Machine-learning estimates, not calculations

Imma BaPbO3(001) on Fd-3m MgRh2O4(110) by ML-r2SCAN+rVV10 -> separation work 2.71 J/m²
interface between Al(111) and WO2(100) (tugarinovite structure) by ML-r2SCAN+rVV10 (remark: this method has passed no lab check, and failed one on pairs that react) -> ideal work of separation (W_sep) 1.7 J/m²
film of trigonal CaCd2P2(10-11) on ilmenite-type CaSnO3(01-12) by ML-r2SCAN+rVV10 -> separation work 0.99 J/m²
film of orthorhombic BaPd(010) on tetragonal Ni2B(110) by ML-r2SCAN+rVV10 -> separation work 1.73 J/m²
Pm-3m TmTl(100) on P4/nmm SrHCl(001) by ML-r2SCAN+rVV10 (remark: this method failed a lab check: work of separation) -> separation work 0.61 J/m²
TiAl(101) on Mo2C(111) (ζ-Fe2N structure) by ML-r2SCAN+rVV10 (remark: this method has passed no lab check, and failed one on pairs that react) -> ideal work of separation (W_sep) 3.78 J/m²
film of hexagonal TaB2(10-11) on orthorhombic Nb2C(011) by ML-r2SCAN+rVV10 -> separation work 2.76 J/m²
film of cubic NbC(100) on tetragonal HfO2(001) by ML-r2SCAN+rVV10 (remark: this method failed a lab check: work of separation) -> separation work 1.57 J/m²
Im-3m V(100) on I4/mmm TaNi2(001) by ML-r2SCAN+rVV10 -> separation work 4.5 J/m²
Im-3m Ta(110) on P-3m1 SrMg2N2(10-11) by ML-r2SCAN+rVV10 (remark: this method failed a lab check: work of separation) -> separation work 1.4 J/m²
film of hexagonal ZrB2(10-11) on hexagonal Ru(0001) by ML-r2SCAN+rVV10 -> separation work 4.78 J/m²
film of cubic LaB6(111) on fcc Al(111) by ML-r2SCAN+rVV10 -> separation work 1.29 J/m²
film of L12 ScRh3(111) on trigonal SrMg2Bi2(10-11) by ML-r2SCAN+rVV10 (remark: this method failed a lab check: work of separation) -> separation work 1.77 J/m²
film of B2 YAg(110) on monoclinic CuAl(11-2) by ML-r2SCAN+rVV10 -> separation work 2.65 J/m²
I-42d SiO2(001) on P4/mmm K2PdCl4(001) by ML-r2SCAN+rVV10 -> separation work 0.65 J/m²
interface between Sr(111) and ZrO2(001) (baddeleyite structure) by ML-r2SCAN+rVV10 (remark: this method failed a lab check: a work of adhesion's change between two substrates) -> ideal work of separation (W_sep) 1.41 J/m²